Compound	Space group	Theory	Direction-averaged phonon thermal conductivity of the isotopically pure crystal at 300 K from the Boltzmann transport equation with r2SCAN [W m-1 K-1]
CaYCuO₃	P6̄2m	ML-r²SCAN	8.8